Within ML-r2SCAN, Bi$_4$Ba$_5$O$_{10}$F$_2$ (space group C2/c, no. 15) (at 300 K) is found to have an isotopically pure lattice thermal conductivity of 1.0 W/(m K).
Within ML-r2SCAN, BaCd2Sb2 (space group Pnma) (at 300 K) is found to have an isotopically pure lattice thermal conductivity of 0.7 W/(m K).
Within ML-r2SCAN, VNaO$_2$ (space group P2$_1$/m, no. 11) (temperature: 300) is found to have a mean lattice thermal conductivity with one isotope of each element at 300 K by the Boltzmann equation in r2SCAN of 13 W/(m K).
Tl$_2$MgRbSbS$_4$ (space group Ibam, no. 72) was studied in ML-r2SCAN+rVV10, where its mean lattice thermal conductivity with one isotope of each element at 300 K by the Boltzmann equation in r2SCAN equals 0.5 W/(m K).
WYBaKO$_6$ (space group F$\bar{4}$3m, no. 216) (temperature: 300) was studied in ML-r2SCAN, where its mean lattice thermal conductivity with one isotope of each element at 300 K by the Boltzmann equation in r2SCAN equals 3 W/(m K).
HgMgO$_2$ (space group R$\bar{3}$m, no. 166) was studied in ML-r2SCAN, where its mean lattice thermal conductivity with one isotope of each element at 300 K by the Boltzmann equation in r2SCAN equals 23 W/(m K).
Within ML-r2SCAN+rVV10, Ba$_{16}$Si$_7$GeTe$_{14}$Se$_2$S$_{16}$ (space group C2/c, no. 15) (at 300 K) is found to have an isotopically pure lattice thermal conductivity of 0.6 W/(m K).
Bi$_3$ScLi$_4$Se$_6$S$_2$ (space group P$\bar{6}$2m, no. 189) was studied in ML-r2SCAN, where its mean lattice thermal conductivity with one isotope of each element at 300 K by the Boltzmann equation in r2SCAN equals 1.3 W/(m K).
Within ML-r2SCAN+U, MnTl$_2$Cl$_3$F (space group Cmc2$_1$, no. 36) (at 300 K) is found to have an isotopically pure lattice thermal conductivity of 0.5 W/(m K).
Within ML-r2SCAN, PdAgCs$_2$O$_4$ (space group Amm2, no. 38) (at 300 K) is found to have an isotopically pure lattice thermal conductivity of 2.1 W/(m K).
Within ML-r2SCAN, LuLi$_3$O$_3$ (space group P$\bar{1}$, no. 2) (at 300 K) is found to have an isotopically pure lattice thermal conductivity of 4 W/(m K).
Within ML-r2SCAN, BaZrSe$_3$ (barium zirconium selenide) (space group R3m, no. 160) (at 300 K) is found to have an isotopically pure lattice thermal conductivity of 1.6 W/(m K).